Rough figures, taken from calculations and perturbed at random

Crystal; Space group; System; Theory; E_bind (energy cost of separating the pair) for E_F = E_v + E_g/2 [eV]
polar orthorhombic HfO2; Pca2_1, no. 29; substitutional fluorine impurity at the oxygen site next to a substitutional titanium impurity at the hafnium site; approximate HSE; 0.21